Estimated by a model fitted to DFT

- cubic YSb(100) with a tetragonal Ta2B(211) overlayer: surrogate r2SCAN+rVV10 ideal work of separation 2.4 J/m²
- tetragonal PbTiO3(100) with a rhombohedral NaHoS2(0001) overlayer: surrogate r2SCAN+rVV10 ideal work of separation 0.8 J/m²
- Pnma ZrPtGe(001) on I4/mmm In(101): surrogate r2SCAN+rVV10 ideal work of separation 2.3 J/m²
- trigonal HfTe2(0001) with a hexagonal Ti3Al(10-10) overlayer: surrogate r2SCAN+rVV10 ideal work of separation 1.6 J/m²